Formula	Symmetry	Case	Method	Remark	Result
Tl(0001) on Sc2O3(110)	-	-	ML-r2SCAN+rVV10 with HSE06 band edges	-	n-type Schottky barrier 2.2 eV
Ni(111) on Ta-terminated Ta2N(0001)	-	-	ML-r2SCAN+rVV10	this method failed a lab check	ideal work of separation 5.7 J m-2
Fm-3m LaBi(100) on F-43m NbFeSb(110)	-	-	ML-r2SCAN+rVV10 with HSE06 band edges	this method failed a lab check	n-type Schottky barrier 0.6 eV
Au(100) [Fm-3m] deposited on KH(100) [Fm-3m]	-	-	ML-r2SCAN+rVV10 with HSE06 band edges	this method failed a lab check	n-type Schottky barrier 1.4 eV
tetragonal Mg2Ir2Zn	P4/mbm	-	ML-DFT (r2SCAN)	-	estimated bandgap energy 0.0 eV
monoclinic ordered KBa0.0625Sr0.5Ca0.4375Sb	C2	-	ML-r2SCAN+rVV10	-	effective hole mass 2.2 m0
La24Tb5P12S15	C2/m	(311) surface	ML-r2SCAN+rVV10	-	E_surf 0.9 J m-2
amorphous Si0.92B0.08OxNy (N/(N+O) = 0.2)	-	-	ML-r2SCAN with HSE06's shift	a learned potential made the glass; this method failed a lab check	estimated band gap energy by the Tauc method 5.8 eV